Estimated by a model fitted to DFT

With estimated r2SCAN+rVV10, we obtain for a tetragonal YSi$_2$ (001)/bcc Nb (100) stack a work of separation of 4.19 J/m^2.

Calculations on a tetragonal Pd$_4$S (100)/tetragonal CuGaS$_2$ (110) stack with estimated r2SCAN+rVV10 (remark: this method failed a lab check: work of separation) yield a work of separation of 1.78 J/m^2.